Estimates only: a machine-learned model predicted what each named method would give, and no value below is a calculation or measurement. Some random noise has been added.

Within ML-predicted r2SCAN, the segregation energy per dopant atom for one W atom in an interstitial position sitting between the Cr3Si (A15) film and the Si(110) surface (remark: an idealized interface) comes to about -2.62 eV.
The minimum segregation energy (interface minus semiconductor interior, at the most favourable site) for the C49-TiSi2/Ge(001) interface with Sb occupying one Ge site (remark: an idealized interface), according to ML-predicted r2SCAN, is -1.3 eV.
Q: What is the ML-predicted r2SCAN interfacial segregation energy for the Co interstitial at the interface of Be5Au on Si(001) (remark: an idealized interface)? A: about -2.07 eV.
The short answer is that the ML-predicted HSE06 neutral-pair binding energy for an interstitial O atom with vanadium at an interstitial site as its nearest neighbour in La2O3 (P-3m1) is 4.40 eV.
